# A fitted model's guesses for possibly hypothetical materials (not simulated directly)

[ML-r2SCAN+rVV10] glassy Si-Al-Li-O (cation ratio Si:Al:Li = 57:29:14) (remark: a learned potential made the glass): density = 2.4 g/cm³
[ML-r2SCAN+rVV10] Cl2O4Sr [#68] (remark: without LO-TO splitting): highest zone-center phonon = 876 cm-1